1. Mo-terminated trimolybdenum silicide (110)–palladium (001) interface: ML-r²SCAN+rVV10 (remark: this method failed a lab check) Young contact angle θY 0 deg
2. molybdenum disilicide (101)–nickel (001) interface: ML-r²SCAN+rVV10 (remark: this method failed a lab check) Young contact angle θY 55 deg
3. polar orthorhombic hafnia-structured hafnium oxide (100)–rhenium (0001) interface: ML-r²SCAN+rVV10 (remark: this method failed a lab check) Young contact angle θY 117 deg
4. bismuth oxide (010)–tungsten (110) interface: ML-r²SCAN+rVV10 (remark: this method failed a lab check) Young contact angle θY 122 deg
5. Al(111) on TiN(110) (rock salt structure): ML-r²SCAN+rVV10 (remark: this method failed a lab check) Young contact angle θY 2 deg
6. dititanium nitride (110)–cobalt aluminide (110) interface: ML-r²SCAN+rVV10 (remark: this method failed a lab check) Young contact angle θY 79 deg
7. yttrium fluoride (010)–copper (111) interface: ML-r²SCAN+rVV10 (remark: this method failed a lab check) Young contact angle θY 142 deg
8. Ca-terminated calcium titanate (010)–thallium (0001) interface: ML-r²SCAN+rVV10 (remark: this method failed a lab check) Young contact angle θY 79 deg
9. molybdenum mononitride (10−10)–chromium (110) interface: ML-r²SCAN+rVV10 (remark: this method failed a lab check) Young contact angle θY 79 deg
10. lanthanum phosphate (010)–calcium (111) interface: ML-r²SCAN+rVV10 (remark: this method failed a lab check) Young contact angle θY 51 deg
11. ditungsten carbide (111)–rhenium (0001) interface: ML-r²SCAN+rVV10 (remark: this method failed a lab check) Young contact angle θY 69 deg
12. Hf(0001) on LaInO3(001) (orthorhombic perovskite structure): ML-r²SCAN+rVV10 (remark: this method failed a lab check) Young contact angle θY 51 deg
13. boron oxide (01−11)–nickel monoaluminide (110) interface: ML-r²SCAN+rVV10 (remark: this method failed a lab check) Young contact angle θY 150 deg
14. tungsten monoboride (110)–titanium nitride (001) interface: ML-r²SCAN+rVV10 (remark: this method failed a lab check) Young contact angle θY 81 deg
15. K(110) on GeO2(0001) (quartz structure): ML-r²SCAN+rVV10 (remark: this method failed a lab check) Young contact angle θY 17 deg
16. Pd(001) on V2C(111) (ζ-Fe2N structure): ML-r²SCAN+rVV10 (remark: this method failed a lab check) Young contact angle θY 7 deg
17. scandium diboride (10−11)–platinum (001) interface: ML-r²SCAN+rVV10 (remark: this method failed a lab check) Young contact angle θY 13 deg
18. graphite-structured carbon (0001)–cobalt aluminide (110) interface: ML-r²SCAN+rVV10 (remark: this method failed a lab check) Young contact angle θY 148 deg
19. cobalt monosilicide (001)–gold (111) interface: ML-r²SCAN+rVV10 (remark: this method failed a lab check) Young contact angle θY 7 deg
20. magnesium tungstate (010)–CuZn (110) interface: ML-r²SCAN+rVV10 (remark: this method failed a lab check) Young contact angle θY 133 deg
21. vanadium monoboride (111)–palladium (001) interface: ML-r²SCAN+rVV10 (remark: this method failed a lab check) Young contact angle θY 0 deg
22. lanthanum aluminate (10−14)–lead (001) interface: ML-r²SCAN+rVV10 (remark: this method failed a lab check) Young contact angle θY 86 deg
23. sodium fluoride (001)–antimony (0001) interface: ML-r²SCAN+rVV10 (remark: this method failed a lab check) Young contact angle θY 113 deg
24. zirconium carbide (110)–titanium aluminide (101) interface: ML-r²SCAN+rVV10 (remark: this method failed a lab check) Young contact angle θY 10 deg
25. Co-terminated cobalt monosilicide (111)–platinum (001) interface: ML-r²SCAN+rVV10 (remark: this method failed a lab check) Young contact angle θY 43 deg
26. niobium nitride (001)–beryllium (0001) interface: ML-r²SCAN+rVV10 (remark: this method failed a lab check) Young contact angle θY 89 deg
27. Cd(0001) on TiSi-ended Ti5Si3(10−11) (Mn5Si3 structure): ML-r²SCAN+rVV10 (remark: this method failed a lab check) Young contact angle θY 0 deg
28. V(110) on BN(110) (zinc blende structure): ML-r²SCAN+rVV10 (remark: this method failed a lab check) Young contact angle θY 79 deg
29. CuAu(101) on La2SiO5(100) (X1 oxyorthosilicate structure): ML-r²SCAN+rVV10 (remark: this method failed a lab check) Young contact angle θY 111 deg
30. magnesium aluminate (001)–titanium (0001) interface: ML-r²SCAN+rVV10 (remark: this method failed a lab check) Young contact angle θY 110 deg
31. Si-terminated cobalt monosilicide (111)–ruthenium (0001) interface: ML-r²SCAN+rVV10 (remark: this method failed a lab check) Young contact angle θY 71 deg
32. TiAl-terminated Ti3AlN (001)–platinum (111) interface: ML-r²SCAN+rVV10 (remark: this method failed a lab check) Young contact angle θY 0 deg